Estimates, from a fitted model

# ML-estimated melting temperature T_m [K]; ML-estimated volume per atom [Å³ per atom]; ML-estimated thermal conductivity k [W/(cm K)]
Cr1 S3: 1117 17.48 0.052
LiTe2: 793 27.0 0.0350
Nb1 Rh4: 2099 14.32 0.444
LaO4: 1320 13.67 0.0263
B2 F8 Fe1: 661 11.64 0.0244
O9 Sr1 Zr4: 2483 12.60 0.0262
F9 In1 K2 Sr2: 1222 16.12 0.0135
B2 Ho1 Ru1: 2299 12.24 0.082
LaPt4: 2232 18.52 0.222
Bi2 Tb1: 1337 29.3 0.136
Ba2Ca(InO3)2: 1831 16.18 0.0232
Mo9 Ta2: 2771 15.89 1.29
SCl3: 243 27.4 0.0143
Fe1 In1 Sm3 Te7: 1341 29.7 0.0066
Co11 Si5: 1560 10.85 0.152
S4 Sr3 Zn1: 1821 24.7 0.0224
Cd1 F6 Hf1: 1240 17.26 0.0290
Br6 Cs2 Se1: 899 34.1 0.00498
Br6 Eu1 Rb3: 924 40.0 0.0087
In3 Tl2: 464 27.1 0.468
La5 P6: 2095 25.7 0.0208
Be2 Sc1: 1692 13.10 0.385
F1 Ho1 Se1: 1900 20.8 0.0388
Tm2Ge2PtO9: 1704 11.81 0.0295